# Properties predicted by machine learning for real and hypothetical materials (not first-principles results)

| crystal | space group | method | result |
|---|---|---|---|
| AlAu2In5Te10 | P-42m, No. 111 | ML-r²SCAN and r²SCAN+rVV10 | ionic permittivity 3.92 |
| Al2MgS2Se2 | P-1, No. 2 | ML-r²SCAN+rVV10 shifted to the HSE06 gap | Abbe number 20.6 |
| Al5Fe2Ga3 | P-1, No. 2 | ML-DFT (r2SCAN) | sunlight absorbed by an opaque piece 42.9 % |
| Al8AuScY | P4/mmm, No. 123 | ML-DFT (r2SCAN) | elastic constant (C33) 158 GPa |